Estimates for ideal, clean interfaces

ML-estimated r²SCAN+rVV10 predicts that P6/mmm NdGa2(10-11) on P-62m TaN(10-10) has a work of separation of 3.16 J/m².
ML-estimated r²SCAN+rVV10 gives P63/mmc Ta3AlC2(0001) on I4/mcm Ir3Si(101) a work of separation of 6.38 J/m².
ML-estimated r²SCAN+rVV10 gives Im-3m Nb(110) on R-3m RbDyO2(10-11) (remark: this method failed a lab check: work of separation) a work of separation of 1.27 J/m².
ML-estimated r²SCAN+rVV10 predicts that rock-salt ThSe(100) with a tetragonal Ta4N5(100) overlayer has a work of separation of 2.29 J/m².
ML-estimated r²SCAN+rVV10 gives rhombohedral Ba2BiSbO6(01-12) with a CrB-type NiB(010) overlayer (remark: this method failed a lab check: work of separation) a work of separation of 0.72 J/m².
ML-estimated r²SCAN+rVV10 predicts that orthorhombic TiGe2(010) with a cubic ThN(100) overlayer has a work of separation of 1.83 J/m².
ML-estimated r²SCAN+rVV10 gives rhombohedral NaRhO2(10-14) with a monoclinic Cu2GeS3(010) overlayer a work of separation of 1.33 J/m².
ML-estimated r²SCAN+rVV10 gives the Ir(111)/Ti-terminated Ti2AlC(0001) (211 MAX type) interface (remark: this method has passed no lab check, and failed one on pairs that react) a work of separation of 6.23 J/m².
ML-estimated r²SCAN+rVV10 gives bcc V(111) with a cubic ScPt3(111) overlayer a work of separation of 4.52 J/m².
ML-estimated r²SCAN+rVV10 gives trigonal CaMg2Sb2(0001) with a hexagonal MoTe2(0001) overlayer a work of separation of 0.37 J/m².
ML-estimated r²SCAN+rVV10 gives chalcopyrite AgInTe2(001) with a cubic NbO(100) overlayer (remark: this method failed a lab check: work of separation) a work of separation of 2.08 J/m².
ML-estimated r²SCAN+rVV10 predicts that Fddd TiSi2(010) on R-3m Sr3V2O8(0001) (remark: this method failed a lab check: work of separation) has a work of separation of 0.97 J/m².